ML-r²SCAN+rVV10 with HSE06 band edges gives tantalum(110) [Im-3m]/rubidium hexachloroplumbate (100) [Fm-3m] (remark: this method failed a lab check) an E_c − E_F at the interface of 0.27 eV.